Machine-learning estimates, not calculations

Within surrogate r2SCAN+rVV10, SrPd2(100) on a Ca3Ti2O7(100) substrate (remark: this method failed a lab check: work of separation) is found to have a work of interfacial separation of 1.3 J m⁻².
WB(001) on a NaInSe2(11-20) substrate was studied in surrogate r2SCAN+rVV10 (remark: this method failed a lab check: work of separation), where its work of interfacial separation equals 1.3 J m⁻².